melt-quenched amorphous Te₀.₇₇Al₀.₁₉Ta₀.₀₄Ox / ML-r2SCAN+rVV10 (remark: a learned potential made the glass) / energy of formation ΔEf -1.52 eV atom⁻¹